Values estimated by a neural network for known or invented materials (not calculations)

Formula & Space group & System & Functional & Remark & Result \\
\hline
IrSiGe$_{2}$(110) slab & Pmc2$_{1}$ & - & an ML model of the study of adsorption in HSE06+D4 (starting from r2SCAN's structures) & - & OH adsorption energy (HSE06+D4) -0.97 eV \\
Fm-3m SrS(100) on P212121 BaGeO3(001) & - & - & ML-r2SCAN+rVV10 & this method failed a lab check & interface separation energy 0.55 J m⁻² \\
amorphous Ge27Ga38Ag3Se32 & - & - & ML-r2SCAN+rVV10 & a learned potential made the glass & gravimetric density 5.20 g/cc \\
CdHgCl2 & R-3m & - & ML-HSE06 & - & estimated band-gap energy 2.57 eV \\
Zn(0001) on NaCl(110) (rock salt structure) & - & - & ML-r2SCAN+rVV10 & this method failed a lab check & work of interfacial separation per unit area 0.37 J m⁻² \\
a-Y$_{2}$O$_{3}$ on a 1L-WS$_{2}$ substrate & - & - & ML-r2SCAN with hybrid band edges & a learned potential made the glass; this method failed a lab check & electron tunneling barrier 3.05 eV \\
Al$_{2}$Ca(111) slab & Fd$\bar{3}$m & - & ML-r2SCAN & - & surface formation energy 0.97 J m⁻² \\
C$_{12}$H$_{11}$N$_{3}$O$_{4}$ & P2$_{1}$ & - & ML-r2SCAN+rVV10 & - & hole effective mass m$_{h}$* 8.9 m_e \\
Mg$_{3}$KGeAs & P4/nmm & antisite As on the Ge sublattice & ML-HSE06 & further charges may be stable & (+1/0) CTL above the VBM 1.01 eV \\
Zn$_{2}$Cu$_{3}$Fe & P$\bar{3}$ & - & ML-r2SCAN & - & ω$_{p}$ 5.40 eV \\
two-layer NbSeS & - & - & ML-r2SCAN+rVV10 & this method failed a lab check & separation work 0.370 J m⁻² \\
P63/mmc BN(0001) on Fm-3m RbI(100) & - & - & ML-r2SCAN+rVV10 & this method failed a lab check & interface separation energy 0.23 J m⁻² \\
interface between W$_{3}$Pd and a-ZrO$_{2}$ & - & - & ML-r2SCAN & a learned potential made the glass & work of separation with slabs frozen at the interface geometry 2.43 J m⁻² \\
Ga4GeSiAs4 & Imm2 & - & ML-r2SCAN+rVV10 & - & CBM effective mass 0.135 m_e \\
Zn4O3S & I-42m & neutral O vacancy, O-rich & ML-r2SCAN & - & defect formation enthalpy ΔH$_{f}$ 4.09 eV \\
tetragonal AgCuAl₂Te₄ & I4̄2m, No. 121 & - & ML-r2SCAN & - & total (electronic + ionic) dielectric constant 10.1 \\